Cu2CTe3 (P21) was studied in ML-r2SCAN (remark: without LO-TO splitting), where its maximum zone-center phonon frequency (no LO-TO splitting) equals 964 cm^-1. Within ML-r2SCAN+rVV10, TaTeO5 (P1) (remark: without LO-TO splitting) is found to have a maximum zone-center phonon frequency (no LO-TO splitting) of 911 cm^-1. Na3GaGe2O7 (P-1) was studied in ML-r2SCAN (remark: without LO-TO splitting), where its maximum zone-center phonon frequency (no LO-TO splitting) equals 874 cm^-1. Within ML-r2SCAN, Mo4Mn2C (Fd-3m) (remark: without LO-TO splitting) is found to have a maximum zone-center phonon frequency (no LO-TO splitting) of 606 cm^-1. AgVO3 (silver metavanadate) (C2/m) was studied in ML-r2SCAN (remark: without LO-TO splitting), where its maximum zone-center phonon frequency (no LO-TO splitting) equals 906 cm^-1. TiV3Pd12 (Fdd2) was studied in ML-r2SCAN (remark: without LO-TO splitting), where its maximum zone-center phonon frequency (no LO-TO splitting) equals 248 cm^-1. Within ML-r2SCANh, Pd3GeO5 (P-3m1) (remark: without LO-TO splitting) is found to have a maximum zone-center phonon frequency (no LO-TO splitting) of 745 cm^-1. Within ML-r2SCANh, GdBi3O5 (P31) (remark: without LO-TO splitting) is found to have a maximum zone-center phonon frequency (no LO-TO splitting) of 589 cm^-1. SrCaPbZr3O9 (Pnma) was studied in ML-r2SCAN (remark: without LO-TO splitting), where its maximum zone-center phonon frequency (no LO-TO splitting) equals 788 cm^-1. Within ML-r2SCAN, Ga2RuO5 (C2/c) (remark: without LO-TO splitting) is found to have a maximum zone-center phonon frequency (no LO-TO splitting) of 752 cm^-1. Ca3HfSb5 (P63/mcm) was studied in ML-r2SCAN+rVV10 (remark: without LO-TO splitting), where its maximum zone-center phonon frequency (no LO-TO splitting) equals 218 cm^-1. Within ML-r2SCAN, Sr2RhTaO6 (P-3) (remark: without LO-TO splitting) is found to have a maximum zone-center phonon frequency (no LO-TO splitting) of 838 cm^-1. Ca2Mg3Sn5O15 (P31) was studied in ML-r2SCANh (remark: without LO-TO splitting), where its maximum zone-center phonon frequency (no LO-TO splitting) equals 740 cm^-1. LiSrAsO4 (P61) was studied in ML-r2SCAN (remark: without LO-TO splitting), where its maximum zone-center phonon frequency (no LO-TO splitting) equals 894 cm^-1. MnSe6O13 (R-3) was studied in ML-r2SCAN+U (remark: without LO-TO splitting), where its maximum zone-center phonon frequency (no LO-TO splitting) equals 888 cm^-1. Within ML-r2SCAN, TlIn5Rh2S11 (P-1) (remark: without LO-TO splitting) is found to have a maximum zone-center phonon frequency (no LO-TO splitting) of 360 cm^-1. TlPb3HfNb3O13 (P21/m) was studied in ML-PBEsol+U (remark: without LO-TO splitting), where its maximum zone-center phonon frequency (no LO-TO splitting) equals 864 cm^-1. Within ML-r2SCAN+rVV10, Ti3Sn2Te2Rh4 (I-42m) (remark: without LO-TO splitting) is found to have a maximum zone-center phonon frequency (no LO-TO splitting) of 267 cm^-1. Within ML-r2SCAN, Mg2Hf3O8 (C2/m) (remark: without LO-TO splitting) is found to have a maximum zone-center phonon frequency (no LO-TO splitting) of 692 cm^-1. Ca2Ge7O16 (P-4b2) was studied in ML-r2SCANh (remark: without LO-TO splitting), where its maximum zone-center phonon frequency (no LO-TO splitting) equals 914 cm^-1. Within ML-r2SCAN, C5H6N4O (P21) (remark: without LO-TO splitting) is found to have a maximum zone-center phonon frequency (no LO-TO splitting) of 3389 cm^-1. CrSF (P21/c) was studied in ML-r2SCAN+U+rVV10 (remark: without LO-TO splitting), where its maximum zone-center phonon frequency (no LO-TO splitting) equals 490 cm^-1. Within ML-r2SCAN, Cs3KCaCd3Te6 (Pmm2) (remark: without LO-TO splitting) is found to have a maximum zone-center phonon frequency (no LO-TO splitting) of 200 cm^-1. HfGe2S6 (P42/mnm) was studied in ML-r2SCAN (remark: without LO-TO splitting), where its maximum zone-center phonon frequency (no LO-TO splitting) equals 415 cm^-1.